Surrogate-model predictions

* Si (silicon), Co interstitial defect paired with a Li interstitial defect (Co$_\text{i}$–Li$_\text{i}$): ML-predicted HSE06 binding energy (positive if they attract) (Co_i(0) + Li_i(+1) + e⁻ → Co_i–Li_i(0)) 0.27 eV
* GaAs (gallium(III) arsenide), Si replacing As paired with a Na interstitial defect (Si$_\text{As}$–Na$_\text{i}$): ML-predicted HSE06 binding energy (positive if they attract) (between neutral defects) 1.73 eV
* Si2N2O in Cmc21, Ge on Si's site next to P on Si's site: ML-predicted HSE06 binding energy (positive if they attract) (Ge_Si(0) + P_Si(+1) → Ge_Si–P_Si(+1)) 0.12 eV
* zinc-blende ZnS in F-43m, Mo on Zn's site next to a vacancy of S: estimated HSE06 binding energy (positive if they attract) (Mo_Zn(+1) + v_S(+2) → Mo_Zn–v_S(+3)) -0.69 eV
* beta-silicon nitride, Al replacing Si paired with a K interstitial defect (Al$_\text{Si}$–K$_\text{i}$): surrogate HSE06 binding energy (positive if they attract) (Al_Si(-1) + K_i(+1) → Al_Si–K_i(0)) 0.76 eV
* baddeleyite (zirconium oxide), Re replacing Zr paired with a Cr interstitial defect (Re$_\text{Zr}$–Cr$_\text{i}$): ML-estimated HSE06 (remark: shallow levels aren't counted) transition level above valence band (-2/-3) 4.96 eV
* beta-Ga2O3 in C2/m, W on Ga's site next to interstitial Cu: ML-HSE06 (remark: shallow levels aren't counted) transition level above valence band (+2/+1) 3.17 eV
* monoclinic hafnium dioxide, Sc replacing Hf paired with a Ni interstitial defect (Sc$_\text{Hf}$–Ni$_\text{i}$): ML-predicted HSE06 (remark: shallow levels aren't counted) transition level above valence band (-2/-3) 5.68 eV
* CuAu-type In$_{0.5}$Ga$_{0.5}$As, Hf replacing Ga paired with K replacing In (HfGa–KIn), atomically ordered alloy: surrogate HSE06 binding energy (positive if they attract) (Hf_Ga(+1) + K_In(-2) → Hf_Ga–K_In(-1)) 0.48 eV
* ordered Hf$_{0.5}$Zr$_{0.5}$O$_{2}$ in Pc, Zn replacing Zr paired with a Zr self-interstitial (Zn$_\text{Zr}$–Zr$_\text{i}$), atomically ordered alloy: ML-estimated HSE06 binding energy (positive if they attract) (Zn_Zr(-2) + Zr_i(+2) → Zn_Zr–Zr_i(0)) 1.97 eV
* anatase titania in I4$_{1}$/amd, I replacing O paired with a C interstitial defect (I$_\text{O}$–C$_\text{i}$): ML-predicted HSE06 binding energy (positive if they attract) (I_O(+1) + C_i(+1) → I_O–C_i(+2)) -0.14 eV
* rutile GeO2 in P42/mnm, Mo on Ge's site next to Si on Ge's site: ML-estimated HSE06 (remark: shallow levels aren't counted) transition level below conduction band (+1/0) 0.73 eV
* Al$_{2}$O$_{3}$ (aluminium oxide) in C2/m, Co$_\text{i}$ diffusion, θ-phase, doubly positive: ML-predicted r2SCAN migration barrier 0.51 eV
* cubic yttrium(III) oxide in Ia-3, Cl replacing O paired with Zn replacing Y (ClO–ZnY): ML-predicted HSE06 (remark: shallow levels aren't counted) transition level above valence band (+2/+1) 0.76 eV
* c-indium sesquioxide, Na replacing In paired with Ta replacing In (NaIn–TaIn): surrogate HSE06 binding energy (positive if they attract) (Fermi level at the conduction band's bottom) 1.81 eV
* zinc blende silicon carbide, C on the Si site paired with Ti replacing Si (CSi–TiSi): surrogate HSE06 binding energy (positive if they attract) (between neutral defects) 0 eV
* AlN (aluminum nitride), Mo replacing Al paired with O replacing N (MoAl–ON): ML-predicted HSE06 binding energy (positive if they attract) (Fermi level at the conduction band's bottom) 1.74 eV
* GaN (gallium(III) nitride), Y replacing Ga paired with a Li interstitial defect (Y$_\text{Ga}$–Li$_\text{i}$): estimated HSE06 binding energy (positive if they attract) (Y_Ga(0) + Li_i(+1) → Y_Ga–Li_i(+1)) 0.11 eV
* ZnO (zinc(II) oxide), Li interstitial defect paired with a Li interstitial defect (Li$_\text{i}$–Li$_\text{i}$): ML-estimated HSE06 binding energy (positive if they attract) (Fermi level at mid-gap) -0.32 eV
* InP (indium(III) phosphide), Al replacing In paired with Te replacing P (AlIn–TeP): ML-HSE06 binding energy (positive if they attract) (Fermi level at the conduction band's bottom) 0.03 eV
* hexagonal boron nitride, Ca replacing B paired with Se replacing N (CaB–SeN): ML-estimated HSE06 binding energy (positive if they attract) (Ca_B(-1) + Se_N(+1) → Ca_B–Se_N(0)) 1.88 eV
* A-type lanthanum(III) oxide, Al replacing La paired with B replacing La (AlLa–BLa): ML-estimated HSE06 binding energy (positive if they attract) (Fermi level at the conduction band's bottom) 0.28 eV
* Rh (metallic rhodium), vacancy-mediated Ag diffusion on the Rh sublattice: ML-predicted r2SCAN migration barrier 1.84 eV
* wurtzite BeO in P63mc, Ga on Be's site next to Ti on Be's site: surrogate HSE06 binding energy (positive if they attract) (Ga_Be(-1) + Ti_Be(0) → Ga_Be–Ti_Be(-1)) 1.12 eV
* Ge in Fd-3m, Ga migration by the interstitial mechanism, diamond-cubic, charge 0: surrogate r2SCAN migration barrier 1.09 eV
* InGaZnO$_{4}$ (IGZO) in P2/m, Ti replacing Zn paired with a Ga monovacancy (TiZn–VGa), atomically ordered alloy: ML-predicted HSE06 binding energy (positive if they attract) (between neutral defects) 4.57 eV
* Cu$_{2}$O (dicopper oxide) in Pn-3m, Co$_\text{i}$ diffusion, cuprite, singly positive: ML-predicted HSE06 migration barrier 0.61 eV
* MgO (magnesia), Hf replacing Mg paired with Na replacing Mg (HfMg–NaMg): surrogate HSE06 binding energy (positive if they attract) (Hf_Mg(0) + Na_Mg(-1) → Hf_Mg–Na_Mg(-1)) 0.18 eV
* alpha-quartz SiO2 in P3221, N on O's site next to Se on O's site: surrogate HSE06 binding energy (positive if they attract) (between neutral defects) 0.36 eV
* rutile stannic oxide in P4$_{2}$/mnm, C replacing O paired with Zr replacing Sn (CO–ZrSn): ML-HSE06 (remark: shallow levels aren't counted) transition level below conduction band (+6/+4) 1.6 eV
* ceria (cerium(IV) oxide), Cl replacing O paired with Re replacing Ce (ClO–ReCe): ML-predicted HSE06 (remark: shallow levels aren't counted) transition level above valence band (+3/+2) 2.48 eV
* GaP (gallium(III) phosphide), Lu replacing Ga paired with a Ni interstitial defect (Lu$_\text{Ga}$–Ni$_\text{i}$): ML-predicted HSE06 binding energy (positive if they attract) (Lu_Ga(0) + Ni_i(+1) → Lu_Ga–Ni_i(+1)) 0.19 eV